# Approximate values from a learned model for materials that may not exist (not simulated directly)

We ran ML-r²SCAN+rVV10 on monolayer BiOI contacted by Ga(010) and found that its Wad (unrelaxed) is 0.26 J/m². When monolayer ZrS₂ contacted by ZrTe₂ is calculated with ML-r²SCAN+rVV10, the Wad (unrelaxed) is 0.24 J/m². We ran ML-r²SCAN+rVV10 on monolayer α-In2Se3 (tetrahedral In down) on Pb(100) and found that its Wad (unrelaxed) is 0.28 J/m². When monolayer BiOBr contacted by PtTe₂ is calculated with ML-r²SCAN+rVV10, the Wad (unrelaxed) is 0.22 J/m². We ran ML-r²SCAN+rVV10 on monolayer HfSe₂ contacted by ZrTe₂ and found that its Wad (unrelaxed) is 0.24 J/m². When monolayer phosphorene contacted by Mo(111) is calculated with ML-r²SCAN+rVV10, the Wad (unrelaxed) is 5.60 J/m². When monolayer α-In2Se3 (tetrahedral In down) on TiN(100) is calculated with ML-r²SCAN+rVV10, the Wad (unrelaxed) is 0.57 J/m². We ran ML-r²SCAN+rVV10 on monolayer SnS₂ contacted by HfSiS and found that its Wad (unrelaxed) is 0.24 J/m². We ran ML-r²SCAN+rVV10 on monolayer HfS2 on TiC(100) and found that its Wad (unrelaxed) is 0.53 J/m². We ran ML-r²SCAN+rVV10 on monolayer MoSe₂ contacted by TaC(100) and found that its Wad (unrelaxed) is 0.72 J/m². We ran ML-r²SCAN+rVV10 on monolayer BiOCl on Sn(100) and found that its Wad (unrelaxed) is 0.27 J/m². When monolayer Bi2Se3 on VS2 is calculated with ML-r²SCAN+rVV10, the Wad (unrelaxed) is 0.27 J/m². When monolayer SnO contacted by Al(110) is calculated with ML-r²SCAN+rVV10, the Wad (unrelaxed) is 0.63 J/m². When monolayer Bi₂Se₃ contacted by Zn(101̄0) is calculated with ML-r²SCAN+rVV10, the Wad (unrelaxed) is 0.42 J/m². We ran ML-r²SCAN+rVV10 on monolayer α-In₂Se₃ (tetrahedral In down) contacted by Re(0001) and found that its Wad (unrelaxed) is 3.04 J/m². When monolayer WSi₂N₄ contacted by TaN(110) is calculated with ML-r²SCAN+rVV10, the Wad (unrelaxed) is 1.11 J/m². We ran ML-r²SCAN+rVV10 on monolayer arsenene contacted by PtTe and found that its Wad (unrelaxed) is 0.32 J/m². When monolayer SnSe contacted by Ag(111) is calculated with ML-r²SCAN+rVV10, the Wad (unrelaxed) is 0.88 J/m². When monolayer α-In₂Se₃ (octahedral In down) contacted by NbC(100) is calculated with ML-r²SCAN+rVV10, the Wad (unrelaxed) is 0.87 J/m². We ran ML-r²SCAN+rVV10 on monolayer α-In₂Se₃ (tetrahedral In down) contacted by Sc(0001) and found that its Wad (unrelaxed) is 6.23 J/m². We ran ML-r²SCAN+rVV10 on monolayer Bi₂Se₃ contacted by IrTe₂ and found that its Wad (unrelaxed) is 0.29 J/m². When monolayer GaTe contacted by Ag(100) is calculated with ML-r²SCAN+rVV10, the Wad (unrelaxed) is 0.63 J/m². We ran ML-r²SCAN+rVV10 on monolayer PbI₂ contacted by Mg(0001) and found that its Wad (unrelaxed) is 0.19 J/m². When monolayer PtSe2 on AuAl2(111) is calculated with ML-r²SCAN+rVV10, the Wad (unrelaxed) is 0.91 J/m².